HfCoCa2O6 (P21/c)
functional: ML-HSE06 hybrid DFT
high-frequency dielectric constant: 5.44

ScKFr2Cl6 (R-3m)
functional: ML-r²SCAN and r²SCAN+rVV10
high-frequency dielectric constant: 2.78

V2HoBa3O9 (P63/mmc)
functional: ML-r²SCAN and HSE06
high-frequency dielectric constant: 4.42

Al2Si4O11 (P-1)
functional: ML-r²SCAN and r²SCAN+rVV10
high-frequency dielectric constant: 2.42

AuAgF5 (P-1)
functional: ML-HSE06 hybrid DFT
high-frequency dielectric constant: 3.45

AlTiZrSbAs2O10 (P-1)
functional: ML-HSE06 hybrid DFT
high-frequency dielectric constant: 4.06

Ag5PO4Te (P4/nmm)
functional: ML-r2SCAN meta-GGA
high-frequency dielectric constant: 6.65

Ga4O5 (R-3m)
functional: ML-PBEsol+U
high-frequency dielectric constant: 4.47

TiSi2N4 (P-4m2)
functional: ML-r2SCAN meta-GGA
high-frequency dielectric constant: 5.79

C11H18N2O3S2 (P-1)
functional: ML-r2SCAN meta-GGA
high-frequency dielectric constant: 2.74

C21H17NO (P21)
functional: ML-r2SCAN meta-GGA
electronic part of the relative permittivity at the r²SCAN level: 3.06

Cu2Y2O2TeSe (P4mm)
functional: ML-r²SCANh
high-frequency dielectric constant: 6.93

WZnRa2O6 (R-3)
functional: ML-r2SCAN meta-GGA
high-frequency dielectric constant: 4.63

Tl3BiSc2Se6 (C2/m)
functional: ML-r²SCAN and r²SCAN+rVV10
high-frequency dielectric constant: 10.7

lithium metaborate (Pbcm)
functional: ML-HSE06, on the structure from r²SCAN
ion-clamped dielectric constant from the HSE06 hybrid functional: 2.46

LiGe2Bi5S13 (C2/m)
functional: ML-r2SCAN meta-GGA
high-frequency dielectric constant: 8.9

CuNiO2 (C2/m)
functional: ML-HSE06 hybrid DFT
high-frequency dielectric constant: 5.45

CuHfMoS4 (Imma)
functional: ML-HSE06 hybrid DFT
high-frequency dielectric constant: 9.9

MoCu2AgS4 (P-42m)
functional: ML-HSE06 hybrid DFT
high-frequency dielectric constant: 5.79

BaAu2SnSe3Zr (P1)
functional: ML-HSE06 hybrid DFT
high-frequency dielectric constant: 11.7

TaZn2Y2N5 (C2)
functional: ML-r²SCAN and r²SCAN+rVV10
high-frequency dielectric constant: 6.98

Sn3Mn3Sb4S2I8 (P1)
functional: ML-r2SCAN meta-GGA
electronic part of the relative permittivity at the r²SCAN level: 9.0

C15H14Br2O4 (P-1)
functional: ML-HSE06 hybrid DFT
high-frequency dielectric constant: 2.87

Ta9O25P (I-4)
functional: ML-r2SCAN meta-GGA
high-frequency dielectric constant: 4.53